Surrogate-model predictions

CuAu-I ordered InGaAs2 [P-4m2], Fe substituting for In next to substitutional Zn on the Ga sublattice, an ordered alloy; ML-predicted HSE06 (remark: shallow levels aren't counted); position of the 0/-1 level above the VBM: 0.14 eV
Ga2O3, Zn interstitial in charge state 0, β-phase; ML-predicted r2SCAN; diffusion barrier: 0.43 eV